# Predictions of a model fitted to DFT for materials that may not exist (not simulated directly)

With ML-r2SCAN+rVV10 with HSE06 band edges, we obtain for C on As's site in As2Se3 in P21/c (remark: further charges may be stable) an ε(0/-) − E_v of 0.70 eV.

With ML-r2SCAN with HSE06 band edges, we obtain for a Cu-on-Sr substitution (Cu_Sr) in Ga2O8Si2Sr feldspar (remark: further charges may be stable) an ε(0/-) − E_v of 3.59 eV.

With ML-HSE06, we obtain for a vacancy on the Zn sublattice (V_Zn) in ordered ZnSb0.5As0.5 in P2_12_12_1, no. 19 (remark: further charges may be stable) an ε(0/-) − E_v of 0.00 eV.

Calculations on a vacancy on the Ba sublattice (V_Ba) in Ba2MgO3 in Pnma, no. 62 with ML-HSE06 (remark: further charges may be stable) yield an ε(0/-) − E_v of 0.54 eV.